Estimates for ideal, clean interfaces

According to ML-estimated r2SCAN+rVV10, a film of Pm-3m AuZn(100) on P3121 IrGe4(10-11) has a work per unit area to separate the interface into two free surfaces of 2.08 J m⁻².
According to ML-estimated r2SCAN+rVV10, a film of Pm-3n Nb3Au(110) on P42/nmc HfO2(001) (remark: this method failed a lab check: work of separation) has a work per unit area to separate the interface into two free surfaces of 2.69 J m⁻².
At the ML-estimated r2SCAN+rVV10 level, a film of P6/mmm YCu5(0001) on P4/mmm NbRu(110) shows a work per unit area to separate the interface into two free surfaces of 3.78 J m⁻².
At the ML-estimated r2SCAN+rVV10 level, a film of Fm-3m LiF(100) on I4/mmm Ca4P2O(001) shows a work per unit area to separate the interface into two free surfaces of 0.49 J m⁻².
According to ML-estimated r2SCAN+rVV10, Cu(001) in contact with TiO2(110) (brookite structure) (remark: this method failed a lab check: a work of adhesion's change between two substrates) has a reversible work per unit area to separate the interface into two free surfaces of 0.92 J m⁻².
At the ML-estimated r2SCAN+rVV10 level, a film of C2/c ZrMo2O8(20-1) on R-3 YI3(0001) shows a work per unit area to separate the interface into two free surfaces of 0.26 J m⁻².
At the ML-estimated r2SCAN+rVV10 level, Pm-3m ZrRu(111) on R-3m PtCoO2(0001) shows a work per unit area to separate the interface into two free surfaces of 5.54 J m⁻².
At the ML-estimated r2SCAN+rVV10 level, a film of P63/mcm Y5Si3(10-10) on P63/mmc Be(10-10) shows a work per unit area to separate the interface into two free surfaces of 2.84 J m⁻².
According to ML-estimated r2SCAN+rVV10, a film of Cmc21 BaMgF4(010) on P43212 Cu2S(101) has a work per unit area to separate the interface into two free surfaces of 0.37 J m⁻².
According to ML-estimated r2SCAN+rVV10, a film of Fm-3m Ir(100) on Pnma BaI2(101) (remark: this method failed a lab check: work of separation) has a work per unit area to separate the interface into two free surfaces of 1 J m⁻².
At the ML-estimated r2SCAN+rVV10 level, a film of I4/mcm RbN3(001) on F-43m AlSb(110) shows a work per unit area to separate the interface into two free surfaces of 0.7 J m⁻².
At the ML-estimated r2SCAN+rVV10 level, Y(0001) in contact with NaCl(001) (rock salt type) (remark: this method failed a lab check: a work of adhesion's change between two substrates) shows a reversible work per unit area to separate the interface into two free surfaces of 0.43 J m⁻².